A fitted model's guesses

When K2AlGaH8 (P6_3/m, No. 176) is calculated with ML-r2SCAN, the shear modulus μ is 10.5 GPa.
We ran ML-HSE06 on S vacancy in Cs2Pa2S5 (Cmce) (remark: further charges may be stable) and found that its trap level E_t − E_v (0/-) is 0.98 eV.